# Approximate values from a learned model

We ran ML-HSE06 on Sc<sub>4</sub>BiS<sub>3</sub> in P6<sub>3</sub>/mmc and found that its estimated bandgap is 0.00 eV.

When Cr<sub>3</sub>Ga<sub>5</sub>Ir<sub>5</sub>Rh<sub>7</sub> in P-6m2 is calculated with ML-HSE06, the estimated bandgap is 0.00 eV.

When HgBeBiI in Pmma is calculated with ML-HSE06+D3, the estimated bandgap is 1.06 eV.

When CsLaF6 in R-3 is calculated with ML-G₀W₀@HSE06 with spin-orbit coupling, the estimated bandgap is 7.82 eV.

When Mn<sub>2</sub>ZnBi<sub>3</sub>Se<sub>6</sub> in P-1 is calculated with ML-HSE06, the estimated bandgap is 0.60 eV.

We ran ML-HSE06 on C<sub>8</sub>H<sub>5</sub>F<sub>2</sub>N<sub>3</sub>S in P2<sub>1</sub>/c and found that its estimated bandgap is 3.64 eV.

We ran ML-HSE06 on KLiBaZnF6 in F-43m and found that its estimated bandgap is 8.22 eV.

When TaCrO<sub>4</sub> in P2<sub>1</sub>/c is calculated with ML-HSE06, the estimated bandgap is 3.43 eV.

When Ba<sub>2</sub>UAlSnO<sub>8</sub> in P1 is calculated with ML-HSE06, the estimated bandgap is 3.74 eV.

We ran ML-DD-r²SCANH on TlDyTe<sub>2</sub> in R-3m (remark: 4f levels left out) and found that its estimated bandgap is 1.17 eV.

When Sr<sub>9</sub>B<sub>8</sub>Be<sub>2</sub>N<sub>12</sub>S<sub>5</sub> in C2 is calculated with ML-HSE06, the estimated bandgap is 3.48 eV.

We ran ML-HSE06 on Zn5SrSe4Br4 in P222 and found that its estimated bandgap is 3.06 eV.